{"formula": "a-GaSiSbS (atomic ratio Ga:Si:Sb:S = 12:13:10:65)", "xc": "ML-HSE06", "remark": "a learned potential made the glass", "estimated E_g (without band tails) [eV]": 2.75}
{"formula": "amorphous Ta69Sr16Si15 oxide", "xc": "ML-HSE06", "remark": "a learned potential made the glass", "estimated band gap including tail states [eV]": 4.78}
{"formula": "a-Mg₂₀.₃Al₁₈.₁Si₄.₇O₅₆.₉", "xc": "ML-HSE06", "remark": "a learned potential made the glass", "estimated band gap including tail states [eV]": 4.88}
{"formula": "amorphous As46La33Al21 oxide", "xc": "ML-HSE06", "remark": "a learned potential made the glass", "estimated band gap including tail states [eV]": 5.08}